These calculated values have been blurred a little, so none is exact.

If you need the transition level above valence band (+1/0) for a nearest-neighbor V_Zr–W_Hf pair in hafnium zirconate (HfZrO4) (Pc, ordered mixed crystal) (remark: the host may rearrange around W_Hf–v_Zr(+1); a level of W_Hf–v_Zr may be missing), approximate DFT (r2SCAN) gives about 0.7 eV.
Property: transition level above valence band (0/-2); system: a nearest-neighbor Sr_Hf–Si_Hf pair in hafnium zirconate (HfZrO4) (Pc, ordered mixed crystal) (remark: the host may rearrange around Si_Hf–Sr_Hf(0)); approximate PBE0 value: 2.30 eV.
For the transition level above valence band (+2/+1) of a nearest-neighbor V_N–Mg_Al pair in aluminium nitride (AlN), approximate hybrid DFT (HSE06) yields 1.04 eV.
Density functional theory with approximate hybrid DFT (HSE06) puts the transition level above valence band (+2/+1) for a nearest-neighbor V_Al–Y_Al pair in alpha-aluminum(III) oxide (R-3c) (remark: Y_Al–v_Al(+2) can rearrange into a lower defect; the host may rearrange around Y_Al–v_Al(+2); Y_Al–v_Al(+1) can rearrange into a lower defect; the host may rearrange around Y_Al–v_Al(+1); Y_Al–v_Al can rearrange into a lower defect) at 0.5 eV.
Within the approximate hybrid DFT (HSE06) approximation, the transition level above valence band (0/-1) for a nearest-neighbor H_i–B_C pair in cubic diamond (carbon) takes the value about 4.72 eV.
The short answer is that the approximate PBE0 transition level above valence band (0/-2) for a nearest-neighbor V_O–C_O pair in hafnium(IV) oxide (HfO2) (Pca2_1) is 5.31 eV.
In the approximate hybrid DFT (HSE06) description of a nearest-neighbor Cu_i–Ba_Hf pair in monoclinic hafnium(IV) oxide (P2_1/c), the transition level above valence band (+1/0) is about 1.57 eV.
The approximate PBE0 result for the transition level above valence band (0/-3) of N on O's site next to a vacancy of Sc in cubic Sc2O3 (Ia-3) is about 3.4 eV.
We consider a nearest-neighbor S_Si–N_Si pair in elemental silicon (Si), for which the approximate hybrid DFT (HSE06) transition level above valence band (+1/0) is about 0.8 eV.
The approximate DFT (r2SCAN) transition level above valence band (-2/-4) for a nearest-neighbor V_Y–Si_Y pair in cubic yttrium sesquioxide (remark: the host may rearrange around Si_Y–v_Y(-4); Si_Y–v_Y(-4) may not be converged) is 4.4 eV.
This section concerns a nearest-neighbor Mg_Al–C_O pair in α-aluminum(III) oxide (R-3c), whose transition level above valence band (-1/-2) in approximate PBE0 is 4.93 eV.
[approximate DFT (r2SCAN)] The transition level above valence band (+2/+1) for a nearest-neighbor P_C–Al_C pair in carbon (C) (Fd-3m) is -0.1 eV.
The table lists the approximate PBE0 transition level above valence band (+1/0) for a nearest-neighbor V_Zn–Sn_Zn pair in zinc monoxide (ZnO) as 0.91 eV.
With exchange and correlation described by approximate PBE0, the transition level above valence band (-1/-2) for a nearest-neighbor Mg_Si–Mg_Si pair in beta-trisilicon tetranitride (remark: the host may rearrange around Mg_Si–Mg_Si(-1)) is about 2.12 eV.
Property: transition level above valence band (+3/+2); system: a nearest-neighbor Ti_Zr–N_O pair in monoclinic zirconium(IV) oxide (P2_1/c); approximate DFT (r2SCAN) value: 1.0 eV.
